Machine-learning estimates, not calculations

At the surrogate r2SCAN+rVV10 level, Pm-3m ScRh3(110) on I4/m Hf5Te4(100) shows a work of separation (WoS) of 2.14 J/m^2.
At the surrogate r2SCAN+rVV10 level, the Tl(0001)/TiSi(110) interface (remark: this method has passed no lab check, and failed one on pairs that react) shows an interfacial cleavage energy of 1.25 J/m^2.
According to surrogate r2SCAN+rVV10, Pbcm TlF(100) on P21/m ZrS3(001) has a work of separation (WoS) of 0.27 J/m^2.
At the surrogate r2SCAN+rVV10 level, spinel MgIn2S4(100) on cubic NaCl(100) shows a work of separation (WoS) of 0.25 J/m^2.
At the surrogate r2SCAN+rVV10 level, tetragonal ZrAl3(001) on tetragonal AlInAs2(001) [zincblende (100)] (remark: this method failed a lab check: work of separation) shows a work of separation (WoS) of 1.66 J/m^2.
According to surrogate r2SCAN+rVV10, antiperovskite Ti3InN(100) on hexagonal NaO(10-10) (remark: this method failed a lab check: work of separation) has a work of separation (WoS) of 4.35 J/m^2.
According to surrogate r2SCAN+rVV10, cubic Ir(111) on L12 HfIr3(111) has a work of separation (WoS) of 6.07 J/m^2.
At the surrogate r2SCAN+rVV10 level, trigonal Ni2In3(10-10) on hexagonal MoS2(0001) (remark: this method failed a lab check: work of separation) shows a work of separation (WoS) of 0.87 J/m^2.
At the surrogate r2SCAN+rVV10 level, Fm-3m HfC(100) on P63/mmc MoSe2(0001) (remark: this method failed a lab check: work of separation) shows a work of separation (WoS) of 0.5 J/m^2.
At the surrogate r2SCAN+rVV10 level, Fm-3m MgSe(100) on Fd-3m Si(100) shows a work of separation (WoS) of 0.77 J/m^2.
At the surrogate r2SCAN+rVV10 level, monoclinic CaGa4O7(100) on trigonal La2O2S(0001) shows a work of separation (WoS) of 1.73 J/m^2.
According to surrogate r2SCAN+rVV10, Fm-3m Cu(111) on F-43m ZrCoBi(110) (remark: this method failed a lab check: work of separation) has a work of separation (WoS) of 2.52 J/m^2.